Machine-learning estimates, not calculations

| Crystal | Space group | System | Theory | Result |
|---|---|---|---|---|
| monoclinic HfO2 | - | Fe on Hf's site next to Mg on Hf's site | surrogate HSE06 | reaction energy gain for Fe_Hf(-1) + Mg_Hf(0) → Fe_Hf–Mg_Hf(-1) 0.68 eV |
| C-type Y2O3 | - | C_O-V_O pair | estimated HSE06 | energy lowering upon pairing, C_O(+4) + v_O(+2) → C_O–v_O(+6) -1.4 eV |
| bixbyite In2O3 | - | Ag substituting for In next to a Mn_i interstitial | ML-predicted HSE06 | pair binding energy at total charge +1 3.21 eV |
| wurtzite GaN | - | nearest-neighbor pair of an extra, interstitial Mn atom and Ti at a Ga site | surrogate HSE06 | reaction energy gain for Ti_Ga(+1) + Mn_i(0) → Ti_Ga–Mn_i(+1) 0.45 eV |
| β-Si3N4 | - | interstitial Mn and the Si monovacancy on neighbouring sites | ML-estimated HSE06 | binding energy of the complex formed via v_Si(0) + Mn_i(+2) → v_Si–Mn_i(+2) 4.19 eV |
| zinc-blende GaAs | - | vacancy on the gallium site beside arsenic on the gallium site | ML-estimated HSE06 | binding energy of the +1 complex 0.99 eV |
| CuAu-type InGaAs2 | - | C_Ga-W_Ga complex, an ordered alloy | ML-HSE06 | binding energy evaluated at the conduction band's bottom -0.06 eV |
| low quartz (SiO2) | - | Ca on Si's site next to Na on Si's site | estimated HSE06 | binding energy (attraction positive) for Ca_Si(-1) + Na_Si(-1) → Ca_Si–Na_Si(-2) 2.08 eV |
| rock-salt MgO | - | nearest-neighbor pair of a V_Mg vacancy and the magnesium vacancy | ML-estimated HSE06 | energy gain upon v_Mg(-2) + v_Mg(-2) → v_Mg–v_Mg(-4) -1.57 eV |
| 4H-SiC | - | P-on-C substitution adjacent to La on the Si sublattice | ML-estimated HSE06 | energy lowering upon pairing, La_Si(0) + P_C(+1) → La_Si–P_C(+1) 0.2 eV |
| β-Ga2O3 | - | Fe replacing a Ga atom next to interstitial Ni | ML-HSE06 | binding energy (positive if they attract) (Fe_Ga(-1) + Ni_i(0) → Fe_Ga–Ni_i(-1)) 0.46 eV |
| zinc-blende SiGe | F-43m | Zn_Si substitutional defect and a vacant Ge site side by side, an ordered alloy | ML-estimated HSE06 | binding energy (positive if they attract) (Zn_Si(0) + v_Ge(0) → Zn_Si–v_Ge(0)) 1.51 eV |
| 2H-MoS2 | P63/mmc | O on S's site next to Sb on Mo's site | estimated HSE06 | binding energy, neutral complex from neutral partners 0.22 eV |
| InGaZnO4 | P2/m | complex of a B_In substitution and Sc at an In site, an ordered alloy | ML-estimated HSE06 | charge-neutral pair binding energy 0.11 eV |
| alpha-quartz GeO2 | P3121 | complex of a cadmium atom occupying a germanium site and an oxygen vacancy | ML-HSE06 | binding energy (Fermi level at the host's own trapped hole's level) 0.99 eV |
| hexagonal La2O3 | - | In on La's site next to interstitial Mn | ML-HSE06 | binding energy with the Fermi level at mid-gap 0.66 eV |
| 2H-WS2 | - | Al on W's site next to interstitial K | ML-HSE06 | binding energy (positive if they attract) (Al_W(-2) + K_i(+1) → Al_W–K_i(-1)) 1.06 eV |
| α-Al2O3 | R-3c | Ga on Al's site next to interstitial Co | surrogate HSE06 | binding energy (attraction positive) for Ga_Al(-2) + Co_i(0) → Ga_Al–Co_i(-2) 1.12 eV |
| tetragonal SrTiO3 | - | As atom occupying a Sr site paired with a Cd atom occupying a Sr site | estimated HSE06 | binding energy of the -1 complex 0.12 eV |
| wurtzite AlN | - | substitutional Ti on the Al site immediately neighbouring a single P atom replacing Al | surrogate HSE06 | binding energy in the neutral charge state 0.8 eV |
| ceria (CeO2) | - | Sb on Ce's site next to interstitial N | estimated HSE06 | binding energy (positive if they attract) (Sb_Ce(+1) + N_i(+2) → Sb_Ce–N_i(+3)) 0.37 eV |
| 2H-WSe2 | P63/mmc | complex of substitutional Si on the Se sublattice and a missing Se atom | ML-estimated HSE06 | binding energy, neutral complex from neutral partners 0.55 eV |
| fluorite CaF2 | - | Mo on the Ca sublattice and one Ga atom in place of a host F atom on neighbouring sites | ML-HSE06 | binding energy (positive if they attract) (Ga_F(+2) + Mo_Ca(+2) → Ga_F–Mo_Ca(+4)) -0.27 eV |
| zinc-blende ZnS | - | Sc on the Zn sublattice adjacent to one Zn atom in place of a host S atom | ML-predicted HSE06 | binding energy (positive if they attract) (Sc_Zn(+1) + Zn_S(+4) → Sc_Zn–Zn_S(+5)) -1.15 eV |
| α-SnO | P4/nmm | Sr_Sn-V_Sn complex | ML-estimated HSE06 | pair binding energy for a Fermi level at the conduction band's bottom 0.39 eV |
| orthorhombic Si2N2O | - | Be_Si-Ga_N pair | ML-HSE06 | binding energy (positive if they attract) (Be_Si(0) + Ga_N(+1) → Be_Si–Ga_N(+1)) 4.66 eV |
| Hf0.5Zr0.5O2 in hafnia's polar orthorhombic form, with Hf and Zr in alternate (001) planes | - | substitutional Ga on the Hf site and an interstitial H atom on neighbouring sites | ML-estimated HSE06 | neutral-state association energy 5.02 eV |
| wurtzite ZnO | - | Mg at a Zn site paired with a Na_i interstitial | surrogate HSE06 | energy released by the reaction Mg_Zn(0) + Na_i(+1) → Mg_Zn–Na_i(+1) 0 eV |
| rutile TiO2 | - | single Al atom replacing Ti and the Li interstitial side by side | ML-predicted HSE06 | complex binding energy for total charge 0 0.14 eV |
| diamond-cubic Ge | Fd-3m | H_Ge-H_i complex | estimated HSE06 | neutral-state association energy 2.44 eV |
| zinc-blende GaP | F-43m | nearest-neighbour configuration of P substituting for Ga and one O atom in place of a host P atom | ML-predicted HSE06 | binding energy (positive if they attract) (O_P(+1) + P_Ga(0) → O_P–P_Ga(+1)) 2.16 eV |
| monoclinic ZrO2 | - | Ga substituting for Zr next to the Li_Zr substitutional defect | surrogate HSE06 | binding energy (positive if they attract) (Fermi level at the conduction band's bottom) -0.21 eV |